rhombohedral Tm₃Co₉S₂₈ (space group R-3); ML-r²SCAN; incompressibility 94 GPa